# Estimates from a network trained on simulations for real and hypothetical materials

According to ML-HSE06 + spin-orbit coupling, the InGaAs (In content 6.25%)/GaAs0.125P0.625Sb0.25 heterojunction on a (001) GaAs substrate (remark: this method failed a lab check) has an electron barrier from the first layer into the second of 0.41 eV.
At the ML-HSE06 + spin-orbit coupling level, the In0.3125Al0.6875As0.625P0.375/As heterojunction on a (001) Si0.75Ge0.25 substrate (remark: this method failed a lab check) shows an electron barrier from the first layer into the second of -0.03 eV.
According to ML-HSE06 + spin-orbit coupling, the In0.5625Ga0.4375As0.25P0.75/GaAs heterojunction on a (001) In0.375Ga0.625As substrate (remark: this method failed a lab check) has an electron barrier from the first layer into the second of -0.09 eV.
At the ML-HSE06 + spin-orbit coupling level, the In0.0625Al0.875Ga0.0625Sb/AlSb heterojunction on a (001) In0.5625Ga0.4375As substrate (remark: this method failed a lab check) shows an electron barrier from the first layer into the second of -0.01 eV.
At the ML-HSE06 + spin-orbit coupling level, the InP/InAlAs (In content 56.25%) heterojunction on a (110) In0.77Ga0.23P substrate (remark: this method failed a lab check) shows an electron barrier from the first layer into the second of 0.16 eV.
At the ML-HSE06 + spin-orbit coupling level, the InAlP (In content 68.75%)/GaAsSb (Sb content 81.25%) heterojunction on a (110) InAs substrate (remark: this method failed a lab check) shows an electron barrier from the first layer into the second of 0.16 eV.
According to ML-HSE06 + spin-orbit coupling, In0.375Ga0.625As0.125Sb0.875/GaSb on GaSb(001) (remark: this method failed a lab check) has an electron barrier from the first layer into the second of 0.26 eV.
At the ML-HSE06 + spin-orbit coupling level, the Hg0.25Cd0.5Mg0.25S0.5Se0.375Te0.125/CdTe heterojunction on a (001) ZnSe substrate (remark: this method failed a lab check) shows an electron barrier from the first layer into the second of 0.47 eV.
According to ML-HSE06 + spin-orbit coupling, the Al0.1875Ga0.8125As0.75P0.25/In0.4375Al0.0625Ga0.5P heterojunction on a (001) MgS0.5Se0.5 substrate (remark: this method failed a lab check) has an electron barrier from the first layer into the second of 0.04 eV.
At the ML-HSE06 + spin-orbit coupling level, the Zn0.3125Cd0.25Mg0.4375S/MgS heterojunction on a (001) Zn0.25Cd0.75Se substrate (remark: this method failed a lab check) shows an electron barrier from the first layer into the second of 0.64 eV.
According to ML-HSE06 + spin-orbit coupling, the InGaAs (In content 81.25%)/Al0.75Ga0.25As0.625P0.375 heterojunction on a (001) GaAs substrate (remark: this method failed a lab check) has an electron barrier from the first layer into the second of 0.65 eV.
According to ML-HSE06 + spin-orbit coupling, the In0.125Ga0.875As0.6875P0.3125/AlAs heterojunction on a (001) InP substrate (remark: this method failed a lab check) has an electron barrier from the first layer into the second of 0.32 eV.